Estimated by a model fitted to DFT

Compound	Space group	Case	Functional	Remark	Result
4H-SiC	-	complex of Ag in place of one C atom and S substituting for C	estimated HSE06	-	complex binding energy with E_F at the conduction band's bottom 1.44 eV
monoclinic HfO2	P21/c	Be-on-Hf substitution directly beside Zr substituting for Hf	ML-HSE06	shallow levels aren't counted	transition level above valence band (0/-2) 1.4 eV
α-Al2O3	R-3c	interstitial Cu next to interstitial Fe	estimated HSE06	shallow levels aren't counted	thermodynamic +3/+2 level above the valence band 2.81 eV